Estimates, from a fitted model

In the case of K₂SiSe₃, the room-temperature ML-estimated heat conductivity is 0.372 W/(m K).
In the case of K₀.₆Na₂.₄Sb, the room-temperature ML-estimated heat conductivity is 1.65 W/(m K).
In the case of Mn3CdS7, the room-temperature ML-estimated heat conductivity is 2.00 W/(m K).
In the case of Nb₀.₉₅₂B₁.₈₈Te₀.₁₂, the room-temperature ML-estimated heat conductivity is 47.4 W/(m K).